Estimated by a model fitted to DFT

| formula | symmetry | system | functional | remark | result |
|---|---|---|---|---|---|
| wurtzite GaN | - | nearest-neighbor Va$_\text{N}$–Li$_\text{i}$ pair | ML-predicted HSE06 | shallow levels aren't counted | charge-state transition level (0/1+) referenced to the VBM 2.41 eV |
| anatase TiO2 | I41/amd | P on O's site next to interstitial Fe | ML-estimated HSE06 | - | E$_{bind}$ (energy released on pairing) for Fermi level in the middle of the gap -0.6 eV |
| CaF2 | Fm-3m | Sn migration by the interstitial mechanism, fluorite-type, charge 0 | ML-predicted r2SCAN | - | migration barrier 0.79 eV |
| beta-Ga2O3 | C2/m | Zn on Ga's site next to interstitial Ni | ML-HSE06 | - | E$_{bind}$ (energy released on pairing) for neutral defects 3.13 eV |
| bixbyite In$_{2}$O$_{3}$ | Ia$\bar{3}$ | nearest-neighbor Mn$_\text{In}$–Ti$_\text{In}$ pair | surrogate HSE06 | - | E$_{bind}$ (energy released on pairing) for Fermi level at the host's own trapped hole's level -0.49 eV |
| 3C-SiC | F$\bar{4}$3m | nearest-neighbor H$_\text{Si}$–Fe$_\text{i}$ pair | surrogate HSE06 | shallow levels aren't counted | charge-state transition level (0/1+) referenced to the VBM 1.24 eV |
| β-Si$_{3}$N$_{4}$ | - | nearest-neighbor Ba$_\text{Si}$–Fe$_\text{Si}$ pair | ML-estimated HSE06 | - | E$_{bind}$ (energy released on pairing) for Ba$_\text{Si}$′′ + Fe$_\text{Si}$′ ⇌ (Ba$_\text{Si}$-Fe$_\text{Si}$)′′′ -0.67 eV |
| Hf1 O4 Zr1 | Pc | nearest-neighbor As$_\text{Hf}$–Na$_\text{Zr}$ pair, alloy in an ordered configuration | ML-HSE06 | shallow levels aren't counted | charge-state transition level (2−/0) under the CBM 4.05 eV |
| B1 N1 | F$\bar{4}$3m | nearest-neighbor C$_\text{N}$–Hf$_\text{B}$ pair | ML-estimated HSE06 | - | E$_{bind}$ (energy released on pairing) for Fermi level at the conduction band minimum -0.34 eV |
| diamond cubic Si | - | nearest-neighbor Te$_\text{Si}$–Cr$_\text{i}$ pair | surrogate HSE06 | - | E$_{bind}$ (energy released on pairing) for neutral defects 0.75 eV |
| zinc-blende SiGe | F-43m | Al on Si's site next to interstitial H, an ordered alloy | ML-predicted HSE06 | - | E$_{bind}$ (energy released on pairing) for neutral defects 1.49 eV |
| periclase (MgO) | - | nearest-neighbor Ga$_\text{Mg}$–Sn$_\text{Mg}$ pair | estimated HSE06 | shallow levels aren't counted | charge-state transition level (1−/1+) referenced to the VBM 5.56 eV |
| ZB GaAs | - | nearest-neighbor Mg$_\text{Ga}$–Re$_\text{Ga}$ pair | surrogate HSE06 | - | E$_{bind}$ (energy released on pairing) for Fermi level at the conduction band minimum -0.03 eV |
| monoclinic HfO$_{2}$ | - | nearest-neighbor Ag$_\text{Hf}$–Cu$_\text{i}$ pair | surrogate HSE06 | shallow levels aren't counted | charge-state transition level (0/1+) referenced to the VBM 0.98 eV |
| alpha-Al2O3 | R-3c | As on Al's site next to Si on Al's site | estimated HSE06 | - | E$_{bind}$ (energy released on pairing) for neutral defects 2.17 eV |
| CuAu-type InGaAs$_{2}$ | - | nearest-neighbor Lu$_\text{In}$–Sn$_\text{In}$ pair, alloy in an ordered configuration | estimated HSE06 | - | E$_{bind}$ (energy released on pairing) for Lu$_\text{In}^{×}$ + Sn$_\text{In}^{•}$ ⇌ (Lu$_\text{In}$-Sn$_\text{In}$)$^{•}$ -0.03 eV |
| α-quartz SiO$_{2}$ | - | diffusion of interstitial Lu, q=+1 | estimated HSE06 | - | migration barrier 0.99 eV |
| B4 ZnO | - | nearest-neighbor Ta$_\text{Zn}$–Be$_\text{i}$ pair | ML-estimated HSE06 | - | E$_{bind}$ (energy released on pairing) for Fermi level at the conduction band minimum -0.32 eV |
| rutile GeO$_{2}$ | - | diffusion of interstitial C, q=+2 | ML-estimated r2SCAN | - | migration barrier 1.73 eV |
| bulk 2H-WS$_{2}$ | - | diffusion of interstitial Ta, q=+2 | ML-predicted r2SCAN | - | migration barrier 1.41 eV |
| wurtzite AlN | P6$_{3}$mc | nearest-neighbor Sc$_\text{Al}$–Zr$_\text{Al}$ pair | ML-predicted HSE06 | - | E$_{bind}$ (energy released on pairing) for Sc$_\text{Al}^{×}$ + Zr$_\text{Al}^{•}$ ⇌ (Sc$_\text{Al}$-Zr$_\text{Al}$)$^{•}$ 0.01 eV |
| Cu2 O1 | Pn$\bar{3}$m | nearest-neighbor S$_\text{O}$–Cr$_\text{i}$ pair | estimated HSE06 | - | E$_{bind}$ (energy released on pairing) for S$_\text{O}^{×}$ + Cr$_\text{i}^{••}$ ⇌ (S$_\text{O}$-Cr$_\text{i}$)$^{••}$ 0.07 eV |
| baddeleyite (ZrO$_{2}$) | - | nearest-neighbor Li$_\text{i}$–O$_\text{i}$ pair | ML-estimated HSE06 | - | E$_{bind}$ (energy released on pairing) for Li$_\text{i}^{•}$ + O$_\text{i}^{×}$ ⇌ (Li$_\text{i}$-O$_\text{i}$)$^{•}$ 0.2 eV |
| hexagonal La$_{2}$O$_{3}$ | P$\bar{3}$m1 | nearest-neighbor Mo$_\text{La}$–Sn$_\text{La}$ pair | ML-estimated HSE06 | - | E$_{bind}$ (energy released on pairing) for Mo$_\text{La}^{•}$ + Sn$_\text{La}$′ ⇌ (Mo$_\text{La}$-Sn$_\text{La}$)$^{×}$ 0.47 eV |